Estimated by a model fitted to DFT

## α-alumina, complex of an arsenic-on-aluminum substitution and a magnesium-on-aluminum substitution
ML-HSE06 results
association energy for As_Al^{×} + Mg_Al′ → (As_Al-Mg_Al)′ (> 0 is attractive): 0.1 eV